Neural-network predictions for real and hypothetical materials (not simulated directly):

ML-r2SCAN gives ZnNb4B3 (Pmmm, #47) a plasma frequency of 3.18 eV. ML-r2SCAN gives AlCrGe (F222, #22) an estimated band gap of 0.00 eV. ML-r2SCAN predicts that Pt3NbSi (P4/nmm, #129) has a shear modulus of 91 GPa. ML-r2SCAN+rVV10 predicts that lanthanum aluminum oxynitride glass (Al/(La+Al) = 0.28, N/(N+O) = 0.35) (remark: a learned potential made the glass) has a formation energy of -2.77 eV/atom. ML-r2SCAN+U gives NiHg3O4 (C2/c) a bulk modulus of 65 GPa. ML-r2SCAN predicts that amorphous SiO2/HfO2 with an oxide layer of 75% Ge and 25% Sm (remark: a learned potential made the glass; this method failed a lab check; the HfO2 is largely crystalline) has a threshold shift of -0.169 V. ML-r2SCAN+rVV10 predicts that niobium(110) in contact with X1 oxyorthosilicate-structured lanthanum oxyorthosilicate (100) (remark: this method failed a lab check) has a work of separation of 1.38 J/m². ML-r2SCAN gives TiSi2Ge3O12 (Ibca, #73) a shear modulus of 142 GPa. ML-r2SCAN+rVV10 with HSE06 band edges gives osmium(0001) in contact with M′-fergusonite-structured yttrium tantalate (−111) an electron barrier of 2.14 eV. ML-r2SCAN+rVV10 gives tantalum silicon oxynitride glass (Si/(Ta+Si) = 0.35, N/(N+O) = 0.28) (remark: a learned potential made the glass) a Young's modulus of 111 GPa. ML-r2SCAN gives ZnHfSi2(0 1 0) (C2/m, #12) a surface energy of 1.36 J/m2. ML-r2SCAN+rVV10 with HSE06 band edges gives monolayer PtTe2 on Pt(110) (remark: this method failed a lab check) an electron barrier of 1.02 eV. ML-r2SCAN gives Pt2Ta2In (I4/mmm, #139) a plasma frequency of 4.60 eV. ML-r2SCAN+rVV10 gives amorphous B39Y38Si23 oxynitride with 63% N (remark: a learned potential made the glass) a Young's modulus of 119 GPa. ML-r2SCAN+U predicts that Al2Cd2FeF12 (Cm) has a hole mass of 45 m_e. ML-r2SCAN+rVV10 gives a film of ceria(111) [Fm-3m] on Nb4AlC3(0001) [P6_3/mmc], fit 2 (remark: this method failed a lab check) a work of separation of 3.01 J/m². an ML model of the study of a defect (r2SCAN+rVV10, against HSE06's band edges) predicts that Sb on Te's site in MgBe6ZnTe4O4 (P21) (remark: further charges may be stable) has a defect's formation energy in mid-gap, under the growth that favours it of 0.58 eV. ML-r2SCAN+rVV10 predicts that amorphous Si55Mg24Zr21 oxynitride with 15% N (remark: a learned potential made the glass) has a density of 3.32 g/cm³. ML-r2SCAN+rVV10 gives TaCrSe4 (P2/m, #10) a plasma frequency of 1.36 eV. ML-r2SCAN gives Li2SrO2 (Pnma) an electronic permittivity by r2SCAN of 3.25. ML-r2SCAN predicts that AlTa2V6 (C2/m, #12) has a formation energy of -0.06 eV/atom. ML-r2SCAN+rVV10 gives amorphous Pb37Sr33Nb30 oxide (remark: a learned potential made the glass) a formation energy of -2.57 eV/atom. ML-r2SCAN gives S5LaN4 (P2/m, #10) a formation energy of -0.34 eV/atom. an ML model of a learned potential gives Si0.67Y0.33O1.835 glass a density of 3.21 g/cm³.